Predictions of a model fitted to DFT for known or invented materials (not simulated directly)

ML-r²SCAN+rVV10 gives SrNb$_{2}$O$_{6}$ (010) (P2$_{1}$/c) deposited on SnSe (010) (Cmcm) (remark: this method failed a lab check) a work of separation of 0.44 J/m².
ML-r²SCAN+rVV10 gives AlAsO$_{4}$ (0001) (P3$_{1}$21) deposited on MnAl$_{2}$ (111) (Fd$\bar{3}$m) (remark: this method failed a lab check) a work of separation of 2.15 J/m².